InZr2Br5 (I4/mcm) by ML-r2SCAN+rVV10 -> enthalpy of formation -1.4 eV/atom
Pt8GeSi2 (C2/m) by ML-r²SCAN -> estimated band-gap energy 0.0 eV
glassy Ca₀.₅₉Si₀.₂₆Ti₀.₁₅ by ML-r²SCAN (remark: a learned potential made the glass) -> mass density ρm 2.1 g/cc
SrZnO₂ (R-3m, #166) by ML-HSE06, on the structure from r2SCANh -> electronic contribution to the relative permittivity at the HSE06 level 2.9
Hg₂CdZnS₄ (I-42m, #121), point defect In_Cd by ML-HSE (remark: further charges may be stable) -> (0/+) defect level above the top of the valence band 1.4 eV
amorphous Ge97Te3 oxide by ML-r2SCAN with HSE06's shift (remark: a learned potential made the glass; this method failed a lab check) -> estimated Tauc-plot optical bandgap 4.8 eV
(001) Ruddlesden–Popper Ba₃Sn₂O₇ surface, from the bulk band edges by ML-HSE -> VBM depth below vacuum 4.7 eV
β-(AlₓGa₁₋ₓ)₂O₃ (x = 0.75)/β-(InₓGa₁₋ₓ)₂O₃ (x = 0.125) heterostructure, pseudomorphic on β-In₀.₂₅Ga₁.₇₅O₃(−201) by an ML model of a dielectric-dependent hybrid + spin-orbit coupling (remark: this method failed a lab check) -> valence band lineup (β-Al₁.₅Ga₀.₅O₃ measured from β-In₀.₂₅Ga₁.₇₅O₃) -0.4 eV
C₆H₃Cl₂OTl (P2₁/c, #14), point defect Vac_O by ML-HSE (remark: further charges may be stable) -> (−/0) defect level above the top of the valence band 3.4 eV
glassy W₀.₇₈Zn₀.₂₂ by ML-r²SCAN (remark: a learned potential made the glass) -> E_form 0.4 eV/atom
Ca₃B₂N₄ (Pnnm, #58), point defect C_N by ML-HSE (remark: further charges may be stable) -> (−/0) defect level above the top of the valence band 1.4 eV
nickel containing dissolved calcium at 450 kelvin by ML-r²SCAN -> grain boundary segregation free energy -1.6 eV
Al₀.₇₅Ga₀.₂₅As₀.₅₆₂₅Sb₀.₄₃₇₅/Cd₀.₃₇₅Mg₀.₆₂₅S₀.₂₅Se₀.₃₇₅Te₀.₃₇₅ heterostructure, pseudomorphic on ZnTe(001) by ML-HSE06 + spin-orbit coupling (remark: this method failed a lab check) -> valence band lineup (Al₀.₇₅Ga₀.₂₅As₀.₅₆₂₅Sb₀.₄₃₇₅ measured from Cd₀.₃₇₅Mg₀.₆₂₅S₀.₂₅Se₀.₃₇₅Te₀.₃₇₅) 1.1 eV
Mg₂UCo₂ (C2/c, #15) by ML-r²SCAN -> Drude plasma frequency 2.0 eV
amorphous Ge21Sb6Te57Se16 by ML-r2SCAN+rVV10 (remark: a learned potential made the glass) -> mass density ρm 5.3 g/cc
Al₀.₅₄Y₀.₂₄Hf₀.₂₂O₁.₆₁ glass by ML-r2SCAN+rVV10 (remark: a learned potential made the glass) -> modulus of elasticity 137 GPa
MgSn₃Se₄ (R-3m, #166) by ML-r2SCAN+rVV10 (remark: without LO-TO splitting) -> highest-frequency Γ mode without LO–TO splitting 215 1/cm
Ca₃MnSn₂O₉ (P-3m1, #164) by ML-HSE -> estimated band-gap energy 3.0 eV
P₀.₄₁B₀.₃₆Hf₀.₂₃O₂.₀₂ glass by ML-r2SCAN+rVV10 (remark: a learned potential made the glass) -> modulus of elasticity 58 GPa
TiV₂Ru (I4/mmm, #139) by ML-r²SCAN -> Drude plasma frequency 4.6 eV
CdS0.0625Te0.9375/GaP on InP(001) by ML-HSE06 + spin-orbit coupling (remark: this method failed a lab check) -> conduction band lineup (GaP measured from CdS₀.₀₆₂₅Te₀.₉₃₇₅) -0.2 eV
TiNi₁₂Ga₃ (P4/mmm, #123) by ML-r²SCAN -> estimated band-gap energy 0.0 eV
SrZnF₅ (C2/c, #15) by ML-r²SCAN -> estimated band-gap energy 0.1 eV
InₓGa₁₋ₓAs (x = 0.4375)/InAs₁₋ₓSbₓ (x = 0.1875) heterostructure, pseudomorphic on In₀.₃₇₅Al₀.₆₂₅As(001) by ML-HSE06 + spin-orbit coupling (remark: this method failed a lab check) -> valence band lineup (In₀.₄₃₇₅Ga₀.₅₆₂₅As measured from InAs₀.₈₁₂₅Sb₀.₁₈₇₅) -0.5 eV